{"compound": "orthorhombic Ba14Ca2Al7CuSn16", "space_group": "Pmm2", "method": "ML-DFT (r2SCAN)", "Debye sound velocity v_D [km s⁻¹]": 2.32}
{"compound": "tetragonal LaZrPt", "space_group": "P4/nmm", "method": "ML-DFT (r2SCAN)", "Debye sound velocity v_D [km s⁻¹]": 1.87}
{"compound": "trigonal lithium calcium aluminium fluoride", "space_group": "P321", "method": "ML-DFT (r2SCAN)", "Debye sound velocity v_D [km s⁻¹]": 3.89}
{"compound": "monoclinic Ti3Fe2Ge4", "space_group": "P2/m", "method": "ML-DFT (r2SCAN)", "Debye sound velocity v_D [km s⁻¹]": 3.77}
{"compound": "orthorhombic NReAs2", "space_group": "Pmn2_1", "method": "ML-DFT (r2SCAN)", "Debye sound velocity v_D [km s⁻¹]": 3.61}
{"compound": "tetragonal Sc3Ru4Ga", "space_group": "P4/mmm", "method": "ML-DFT (r2SCAN)", "Debye sound velocity v_D [km s⁻¹]": 3.24}
{"compound": "monoclinic Ba8Ca3", "space_group": "C2/m", "method": "ML-DFT (r2SCAN)", "Debye sound velocity v_D [km s⁻¹]": 1.55}
{"compound": "monoclinic Pd8CuAl2", "space_group": "C2/m", "method": "ML-DFT (r2SCAN)", "Debye sound velocity v_D [km s⁻¹]": 2.50}
{"compound": "hexagonal SrPtTe", "space_group": "P-62m", "method": "ML-DFT (r2SCAN)", "Debye sound velocity v_D [km s⁻¹]": 1.89}
{"compound": "monoclinic Bi3Ta2Ga2", "space_group": "C2/m", "method": "ML-DFT (r2SCAN)", "Debye sound velocity v_D [km s⁻¹]": 1.75}
{"compound": "ZrGaFe7Cu5", "space_group": "P4/mmm", "method": "ML-DFT (r2SCAN)", "Debye sound velocity v_D [km s⁻¹]": 2.85}
{"compound": "cubic TiZnHg2As3", "space_group": "Im-3", "method": "ML-DFT (r2SCAN)", "Debye sound velocity v_D [km s⁻¹]": 1.70}
{"compound": "tetragonal YPd2HfSi", "space_group": "P4/nmm", "method": "ML-DFT (r2SCAN)", "Debye sound velocity v_D [km s⁻¹]": 2.46}
{"compound": "monoclinic NbV2S6", "space_group": "C2/m", "method": "ML-r²SCAN+rVV10", "Debye sound velocity v_D [km s⁻¹]": 2.70}
{"compound": "BaZr2In2As4O18", "space_group": "Pnma", "method": "ML-DFT (r2SCAN)", "Debye sound velocity v_D [km s⁻¹]": 3.21}
{"compound": "orthorhombic CaAuIn", "space_group": "Pnma", "method": "ML-DFT (r2SCAN)", "Debye sound velocity v_D [km s⁻¹]": 1.94}